Ti3Pd2Ag3 in P-62m was studied in ML-DFT (r2SCAN), where its opaque-surface solar absorptance α_sol equals 40.8 %.
Within ML-DFT (r2SCAN), ZrSn2 in I4/mmm is found to have a volume-normalized absorption cross section of a small nanosphere in water (400–700 nm) of 11.0 μm²/μm³.
V4BaK2O12 in P4_12_12 was studied in ML-DFT (r2SCAN), where its R (below E_g) equals 0.080.
Ni9YSr2 in R-3m was studied in ML-DFT (r2SCAN), where its largest local moment equals 0.46 Bohr magnetons.
a TiB/GaN(10-10) Schottky junction was studied in ML-r²SCAN with HSE06 band edges (remark: this method failed a lab check), where its p-type Schottky barrier height equals 2.42 eV.
Within ML-DFT (r2SCAN), YMgGe2B2Pt12 in Pmm2 is found to have a lowest plasmon frequency of 18.0 eV.
Al3LuO6 in P2_12_12_1 was studied in ML-r²SCAN + spin-orbit coupling, where its r²SCAN bandgap including SOC equals 5.77 eV.
Within ML-DFT (r2SCAN), Al4GaLiSe8 in P-42m is found to have a maximum e_33 over all directions of 0.12 C/m².